A fitted model's guesses for possibly hypothetical materials.

amorphous aluminum tin phosphorus oxide (Al₀.₈Sn₀.₁P₀.₁O₁.₆₅) by ML-r2SCAN+rVV10 (remark: a learned potential made the glass) → density 3.57 g/cm³
amorphous aluminum gallium titanium oxide (Al₀.₈₄Ga₀.₁Ti₀.₀₆O₁.₅₃) by ML-r2SCAN+rVV10 (remark: a learned potential made the glass) → density 3.43 g/cm³
amorphous Ni53Ta47 oxide by ML-r2SCAN+rVV10 (remark: a learned potential made the glass) → density 7.23 g/cm³
amorphous ZnSrSiON (31.4 at.% Zn, 13.7 at.% Sr, 3.9 at.% Si, 46.9 at.% O and 4.1 at.% N) by ML-r2SCAN+rVV10 (remark: a learned potential made the glass) → density 4.94 g/cm³
amorphous Zr47Nb26Ta18Ge9 oxide by ML-r2SCAN+rVV10 (remark: a learned potential made the glass) → density 5.57 g/cm³
amorphous Y58Hf42 oxynitride with 30% N by ML-r2SCAN+rVV10 (remark: a learned potential made the glass) → density 7.02 g/cm³
amorphous silicon yttrium boron oxide (Y/(Si+Y+B) = 0.25, B/(Si+Y+B) = 0.22) by ML-r2SCAN+rVV10 (remark: a learned potential made the glass) → density 3.05 g/cm³
amorphous Ta85Ba8As7 oxide by ML-r2SCAN+rVV10 (remark: a learned potential made the glass) → density 7.17 g/cm³
amorphous SiCaBON (25.8 at.% Si, 12.5 at.% Ca, 4.7 at.% B, 29.1 at.% O and 28 at.% N) by ML-r2SCAN+rVV10 (remark: a learned potential made the glass) → density 2.75 g/cm³
amorphous As-Se-Te (41 at.% Se and 12 at.% Te, balance As) by ML-r2SCAN+rVV10 (remark: a learned potential made the glass) → density 4.66 g/cm³
amorphous yttrium zirconium aluminum hafnium oxide (Zr/(Y+Zr+Al+Hf) = 0.29, Al/(Y+Zr+Al+Hf) = 0.28, Hf/(Y+Zr+Al+Hf) = 0.12) by ML-r2SCAN+rVV10 (remark: a learned potential made the glass) → density 5.40 g/cm³
amorphous Ta-Co-Nb (34 at.% Co and 23 at.% Nb, balance Ta) by ML-r²SCAN (remark: a learned potential made the glass) → density 12.71 g/cm³
amorphous Ir oxynitride with 30% N by ML-r2SCAN+rVV10 (remark: a learned potential made the glass) → density 9.79 g/cm³
amorphous Fe-B-Sc (28 at.% B and 9 at.% Sc, balance Fe) by ML-r²SCAN (remark: a learned potential made the glass) → density 6.45 g/cm³
amorphous Al60Si25Ti15 oxide by ML-r2SCAN+rVV10 (remark: a learned potential made the glass) → density 3.03 g/cm³
amorphous tin gallium zinc oxide (Ga/(Sn+Ga+Zn) = 0.43, Zn/(Sn+Ga+Zn) = 0.09) by ML-r2SCAN+rVV10 (remark: a learned potential made the glass) → density 6.07 g/cm³
amorphous tantalum silicon titanium oxide (Si/(Ta+Si+Ti) = 0.25, Ti/(Ta+Si+Ti) = 0.05) by ML-r2SCAN+rVV10 (remark: a learned potential made the glass) → density 6.04 g/cm³
amorphous Co-Al-Ta (41 at.% Al and 8 at.% Ta, balance Co) by ML-r²SCAN (remark: a learned potential made the glass) → density 7.31 g/cm³
amorphous AlBaBON (35.3 at.% Al, 10.7 at.% Ba, 2.4 at.% B, 20.1 at.% O and 31.5 at.% N) by ML-r2SCAN+rVV10 (remark: a learned potential made the glass) → density 3.80 g/cm³
amorphous hafnium tungsten oxide (Hf₀.₉₂W₀.₀₈O₂.₀₈) by ML-r2SCAN+rVV10 (remark: a learned potential made the glass) → density 9.11 g/cm³
amorphous Si-Sn-O (cation ratio Si:Sn = 89:11) by ML-r2SCAN+rVV10 (remark: a learned potential made the glass) → density 2.62 g/cm³
amorphous Ge27As8Se65 by ML-r2SCAN+rVV10 (remark: a learned potential made the glass) → density 4.18 g/cm³
amorphous Ni65Lu19Si16 oxide by ML-r2SCAN+rVV10 (remark: a learned potential made the glass) → density 6.12 g/cm³
amorphous Zn-Mg-O (cation ratio Zn:Mg = 89:11) by ML-r2SCAN+rVV10 (remark: a learned potential made the glass) → density 5.22 g/cm³
amorphous magnesium silicon oxide (Si/(Mg+Si) = 0.43) by ML-r2SCAN+rVV10 (remark: a learned potential made the glass) → density 2.82 g/cm³
amorphous Al82Nb18 oxide by ML-r2SCAN+rVV10 (remark: a learned potential made the glass) → density 3.64 g/cm³
amorphous gallium aluminum zirconium oxide (Al/(Ga+Al+Zr) = 0.39, Zr/(Ga+Al+Zr) = 0.16) by ML-r2SCAN+rVV10 (remark: a learned potential made the glass) → density 4.50 g/cm³
amorphous indium silicon tungsten oxide (Si/(In+Si+W) = 0.29, W/(In+Si+W) = 0.16) by ML-r2SCAN+rVV10 (remark: a learned potential made the glass) → density 5.59 g/cm³
amorphous Ga-Al-O (cation ratio Ga:Al = 81:19) by ML-r2SCAN+rVV10 (remark: a learned potential made the glass) → density 4.88 g/cm³
amorphous SiBON (28.3 at.% Si, 8.5 at.% B, 51.2 at.% O and 12 at.% N) by ML-r2SCAN+rVV10 (remark: a learned potential made the glass) → density 2.26 g/cm³
amorphous tantalum hafnium oxide (Ta₀.₉₆Hf₀.₀₄O₂.₄₈) by ML-r2SCAN+rVV10 (remark: a learned potential made the glass) → density 7.56 g/cm³
amorphous Zr-Ga-B (26 at.% Ga and 15 at.% B, balance Zr) by ML-r²SCAN (remark: a learned potential made the glass) → density 6.38 g/cm³